Estimates, from a fitted model

compound | ML-estimated static permittivity
LiSnSbSe5 is 26.6
Ca2MgSi2S7 is 10.3
In0.22Ga0.78As is 13.5
Pr3V2InS9 is 20.2
MgIrTa2O8 is 20.7
RbNiVSe4 is 11.9
Sr2Nb6Te2O21 is 51
KTa0.7Nb0.3O3 is 430
K2PdI2N2O4 is 5.6
Ga1.97Sn0.03O3 is 11.4
DyLaO3 (Pnma, no. 62) is 28.0
Mn2W3O8 is 13.3
CsNbZnO4 is 8.8
Sr2AlCoO5 is 11.1
YbCrS3 is 18.0
SmNd2S4Br (P4/mmm, no. 123) is 19.1
CrCoN3 is 17.9
NaMoHO4 (Fd-3m) is 5.9
Mg0.45Ca0.55TiO3 is 82
Ag2CoFeO4 is 12.4
NaSnF3 is 9.3
LiBr0.57Cl0.43 is 12.3
Sr2PrSbO6 (I4/m, no. 87) is 17.7
Na1.72Ag0.28MoO4 (Fd-3m, no. 227) is 7.4
Cs2HgSe2O6 is 8.9
ErBCr3O12 is 7.8
Dy3NdMn3O12 is 20.6
CaLaBO4 is 15.0
Ta2EuIn4O12 is 30.9
Na2Co2B2C3 is 13.3
Sr2CdSi2O7 is 9.2
Ba2SrGe2O7 is 10.8